ML-r2SCAN with HSE06's shift gives a-Ge0.6Sc0.4Ox (remark: a learned potential made the glass; this method failed a lab check) a predicted Tauc gap of 4.89 eV.
ML-r2SCAN meta-GGA predicts that the (0001) Lu2Co3Al surface (space group R-3m) has a work function of 3.09 eV.
ML-r2SCAN meta-GGA gives Zr2Cu4SnO8 (space group R-3) (temperature: 300) a mean lattice thermal conductivity with one isotope of each element at 300 K by the Boltzmann equation in r2SCAN of 3.7 W/(m K).
ML-r2SCAN meta-GGA gives TiMn3Rh4 (space group P4/mmm) a bulk modulus of 186 GPa.
ML-r2SCAN meta-GGA gives the (10-11) surface of Ca3(LaO3)2 (space group R-3c) (from the bulk band edges) an ionization energy of 4.32 eV.
ML-r2SCAN+rVV10 gives AgBi2F12 (space group P-1) (remark: without LO-TO splitting) a highest zone-center phonon of 608 cm⁻¹.
ML-r2SCAN+rVV10 gives the (111) Nd3BiO6 surface (space group Ia-3) a surface energy of 0.84 J/m².
ML-r2SCAN+rVV10 gives the (11-1) surface of BaZnBi4Se8 (space group C2/m) an ionization energy of 5.20 eV.
ML-r2SCAN with HSE06 band edges predicts that the germanium vacancy in CaGeO3 (calcium metagermanate) (space group P-1) (remark: further charges may be stable) has a transition level above valence band (0/-1) of 2.57 eV.
ML-r2SCAN meta-GGA predicts that Ba3Si23 (space group Pm-3n) has a formation energy of -0.09 eV per atom.
ML-r2SCAN with hybrid band edges gives the a-Ga0.6P0.4O1.9/Si heterojunction (remark: a learned potential made the glass; this method failed a lab check) an electron barrier of 1.24 eV.
an ML model of the study of a defect (r2SCAN+rVV10, against HSE06's band edges) predicts that hydrogen at an interstitial site in Cd2Si2SbAs3 (space group C2) (remark: further charges may be stable) has a defect's formation energy in mid-gap, under the growth that favours it of 1.53 eV.